Surrogate-model predictions

crystal, symmetry, system, functional, remark, result
α-quartz silica, P3₂21, Nb atom occupying a Si lattice site complexed with Cu in an interstitial position, surrogate HSE06, shallow levels aren't counted, (+/0) level relative to the valence band maximum 4.39 eV
θ-alumina, -, Na atom occupying an Al lattice site complexed with a S atom occupying an O lattice site, estimated HSE06, shallow levels aren't counted, (4+/3+) level relative to the valence band maximum 0.75 eV
diamond cubic silicon, Fd3̄m, Co in an interstitial position complexed with vanadium in an interstitial position, ML-HSE06, shallow levels aren't counted, (+/0) level relative to the valence band maximum 0.75 eV
monoclinic hafnium oxide, P2₁/c, Be atom occupying a Hf lattice site complexed with a C atom occupying an O lattice site, ML-predicted HSE06, shallow levels aren't counted, (2+/0) level relative to the valence band maximum 3.51 eV
Si2N2O, Cmc21, Ca on Si's site next to Se on N's site, ML-estimated HSE06, shallow levels aren't counted, (+/0) level relative to the valence band maximum 1.3 eV
h-BN, P63/mmc, Cu on B's site next to Ti on B's site, ML-estimated HSE06, shallow levels aren't counted, (+/0) level relative to the valence band maximum 0.88 eV
B1 magnesium oxide, -, Ga atom occupying a Mg lattice site complexed with N in an interstitial position, ML-HSE06, shallow levels aren't counted, (4+/3+) level relative to the valence band maximum 0.1 eV
zinc-blende GaAs, F-43m, Be on Ga's site next to Nb on Ga's site, ML-predicted HSE06, shallow levels aren't counted, (+/0) level relative to the valence band maximum 0.65 eV
diamond (carbon), -, substitutional As complexed with substitutional Au, estimated HSE06, shallow levels aren't counted, (0/-) level relative to the valence band maximum 3.06 eV
InGaZnO₄ (IGZO), P2/m, "Cd atom occupying a Ga lattice site complexed with a Si atom occupying a Ga lattice site, ordered arrangement of the alloy atoms", ML-estimated HSE06, shallow levels aren't counted, (+/0) level relative to the valence band maximum 0.37 eV
3C-SiC, F-43m, Lu on C's site next to interstitial H, ML-estimated HSE06, shallow levels aren't counted, (+/0) level relative to the valence band maximum 1.35 eV
bixbyite In2O3, Ia-3, Na on In's site next to Ti on In's site, ML-predicted HSE06, shallow levels aren't counted, (+/0) level relative to the valence band maximum 0.48 eV
wurtzite gallium nitride, P6₃mc, Y atom occupying a Ga lattice site complexed with a Ga self-interstitial, ML-HSE06, shallow levels aren't counted, (3+/+) level relative to the valence band maximum 2.32 eV
HfZrO4, Pc, "Be on Hf's site next to Sc on Hf's site, an ordered alloy", ML-estimated HSE06, shallow levels aren't counted, (-/3-) level relative to the valence band maximum 1.77 eV
β-gallium oxide, -, S atom occupying an O lattice site complexed with C in an interstitial position, estimated HSE06, shallow levels aren't counted, (2+/+) level relative to the valence band maximum 2.45 eV